Predictions of a model fitted to DFT for known or invented materials (not first-principles results):

ML-r²SCAN+U and HSE06 run on Na2NiIn2O5 in R3m, rhombohedral finished: total infrared intensity = 4626 km/mol
ML-r²SCAN run on CaAuF5 in P-1, triclinic finished: total infrared intensity = 1632 km/mol
ML-r²SCAN+rVV10 and r²SCAN run on BaNaTeF in P4/nmm finished: total infrared intensity = 735 km/mol
ML-r²SCAN and HSE06 run on Ca2LaLuO6 in P21/c, monoclinic finished: total infrared intensity = 7391 km/mol
ML-r²SCAN run on KInSe2 in R-3m, rhombohedral finished: total infrared intensity = 842 km/mol
ML-r²SCAN run on RaMo2O4(AsO4)2 in P21/c, monoclinic finished: total infrared intensity = 14547 km/mol
ML-r²SCAN run on SrZnO2 (strontium zinc oxide) in Cmcm, orthorhombic finished: total infrared intensity = 2291 km/mol
ML-r²SCAN+rVV10 and r²SCAN run on BaCuNpSe3 in P21/m, monoclinic finished: total infrared intensity = 1112 km/mol
ML-r²SCAN+rVV10 and r²SCAN run on Ac3InS6 in Cmc21 finished: total infrared intensity = 3962 km/mol
ML-r²SCAN+rVV10 and r²SCAN run on Ga2InSb3 in I-4m2, tetragonal finished: total infrared intensity = 684 km/mol
ML-r²SCAN+rVV10 and r²SCAN run on Sr2TeF2 in I4/mmm, tetragonal finished: total infrared intensity = 1228 km/mol
ML-r²SCAN run on La2Sn2O7 in Fd-3m finished: total infrared intensity = 8853 km/mol
ML-r²SCAN+rVV10 and r²SCAN run on RbSmGeS4 in P212121, orthorhombic finished: total infrared intensity = 1736 km/mol
ML-r²SCAN run on Li2Y2GeS6 in Cc, monoclinic finished: total infrared intensity = 4930 km/mol
ML-r²SCAN and HSE06 run on MgGd2O4 in Fd-3m, cubic finished: total infrared intensity = 5167 km/mol
ML-r²SCAN+rVV10 and r²SCAN run on Ca3SrTe4 in P4/mmm, tetragonal finished: total infrared intensity = 1942 km/mol
ML-PBEsol+U run on Nd2Cu2O5 in Pbam, orthorhombic finished: total infrared intensity = 6503 km/mol
ML-r²SCAN+U and HSE06 run on MnAlTiO5 in Pnnm, orthorhombic finished: total infrared intensity = 8161 km/mol
ML-r²SCAN run on Ca2MgSiF2 in P63/mmc, hexagonal finished: total infrared intensity = 3469 km/mol
ML-r²SCAN+U and HSE06 run on Ba3NiO5 in I4/mcm, tetragonal finished: total infrared intensity = 5626 km/mol
ML-r²SCAN run on CsNdTiO4 in P4/nmm, tetragonal finished: total infrared intensity = 7552 km/mol
ML-r²SCAN run on CeGe2O6 in P-31m, trigonal finished: total infrared intensity = 8904 km/mol
ML-r²SCAN run on Ag3NbSe2S2 in Cmm2, orthorhombic finished: total infrared intensity = 401 km/mol
ML-r²SCAN run on K3PO4 (tripotassium phosphate) in P-43n, cubic finished: total infrared intensity = 3324 km/mol
ML-r²SCAN+rVV10 and r²SCAN run on Mg6In3Ag3Se4O8 in P21/c, monoclinic finished: total infrared intensity = 12340 km/mol
ML-r²SCAN run on La2YScS6 in P21/c finished: total infrared intensity = 6901 km/mol
ML-r²SCAN run on PbZn26S27 in F-43m, cubic finished: total infrared intensity = 7941 km/mol
ML-r²SCAN run on ZnSiCO in R3m, rhombohedral finished: total infrared intensity = 3815 km/mol
ML-r²SCAN run on Li4Ti11O24 in P1, triclinic finished: total infrared intensity = 48618 km/mol
ML-r²SCAN run on Na2PdF4 in C2/m finished: total infrared intensity = 1062 km/mol
ML-r²SCAN run on CsMg(CO3)F in P-62m, hexagonal finished: total infrared intensity = 4069 km/mol
ML-r²SCAN+U and HSE06 run on Sn2VO6 in P42/mnm, tetragonal finished: total infrared intensity = 11285 km/mol